Throughout this document, values are a machine-learned model's estimates of what the named functional would produce, not calculations or measurements. Some random noise has been added.

For the pairing energy (positive means attraction) for neutral pair from neutral constituents for As replacing S complexed with Ba replacing Zn in cubic ZnS, the surrogate HSE value is 0.37 eV.
Surrogate HSE puts the pairing energy (energy released on pairing) for neutral defects for the Si-Si pair (Si_Zn–Si_Se) in zinc-blende ZnSe (#216) at 3.7 eV.
The value we adopt for the surrogate HSE binding energy Eb for neutral defects (> 0 is attractive) of a nearest-neighbor Co(i)–Cl(i) pair in zincblende zinc selenide is 3.21 eV.
This section concerns the As–Li complex (AsO–LiZn) in ZnO, whose binding energy (positive if they attract) (between neutral defects) in surrogate HSE is 0.6 eV.
The surrogate HSE number for the binding energy E<sub>b</sub> (neutral pair from neutral constituents, isolated defects minus complex) of the sulfur-chlorine pair (S<sub>i</sub>–Cl<sub>Sb</sub>) in zinc-blende GaSb is 2.3 eV.
Question: For Ti in an interstitial position adjacent to Fe in an interstitial position in ferroelectric orthorhombic hafnia, what is the association energy for neutral pair from neutral constituents (energy cost of separating the pair) in surrogate HSE? Answer: 0.43 eV.
The binding energy (> 0 is attractive) for neutral pair from neutral constituents obtained with surrogate HSE for a C atom occupying a Hf lattice site paired with a Mg atom occupying a Hf lattice site in zircon-type HfSiO4 is about 1.81 eV.
The surrogate HSE functional places the E_bind (positive means attraction) for neutral pair from neutral constituents for a W–Co defect pair (W_Ge–Coᵢ) in rutile GeO₂ (P4₂/mnm) at 1.6 eV.
In the case of the tantalum–tungsten complex (Ta(i)–W(N)) in sinoite (disilicon dinitride oxide), the Eb for neutral defects (positive = bound) from surrogate HSE is about 4.4 eV.
[surrogate HSE] The binding energy (positive if they attract) (between neutral defects) for a B–Na defect pair (Bᵢ–Na_Zn) in zinc selenide (ZnSe) is 2.61 eV.
Here the binding energy E_b (energy cost of separating the pair) for neutral defects for the Pt–Ni complex (Pt_In–Ni_i) in cubic diindium trioxide is given by surrogate HSE as 1.0 eV.
The predicted pair binding energy (neutral pair from neutral constituents, positive if bound) for a complex of a manganese-on-gallium substitution and a rhenium-on-gallium substitution in beta-Ga₂O₃ (C2/m, monoclinic), using surrogate HSE, is 0.49 eV.
Surrogate HSE predicts the binding energy (neutral pair relative to its separate neutral parts, positive if bound) for the sodium adatom adjacent to beryllium substituting for Mo in 1L MoS2 to be about 2.3 eV.
When an aluminum–cobalt defect pair ($\mathrm{Al_{i}}$–$\mathrm{Co_{i}}$) in GaSb (gallium antimonide) is treated with surrogate HSE, the binding energy (positive = bound) for neutral defects is 1.92 eV.
For Sn on Si's site next to Te on C's site in 4H-SiC (P63mc), the binding energy (positive if they attract) (between neutral defects) at the surrogate HSE level of theory is about 0.5 eV.
